Properties predicted by machine learning for possibly hypothetical materials:

With ML-r²SCAN+rVV10, we obtain for orthorhombic Rb<sub>4</sub>Au<sub>2</sub>SbAs (space group Amm2, No. 38) an electron mass (along c) of 0.51 m_e.

Calculations on RbYPbO4 (space group P21/m) with ML-r²SCAN+rVV10 shifted to the HSE06 gap yield a refractive index at 589 nm of 1.98.